Values estimated by a neural network for real and hypothetical materials (not simulated directly).

| crystal | space group | functional | remark | result |
|---|---|---|---|---|
| VRuRh5Ir | Immm, #71 | ML-r2SCAN | - | B0 295 GPa |
| BaSm2PtO5 (2 1 1) | P4/mbm, #127 | ML-r2SCAN | - | ΔE_Cl* (r2SCAN) -1.9 eV |
| Mn3Te4 bilayer | - | ML-r2SCAN+rVV10 | this method failed a lab check | interfacial work of separation 0.51 J m⁻² |
| LiNi2V3O10 | P21212, #18 | ML-r2SCAN+U | - | B0 99 GPa |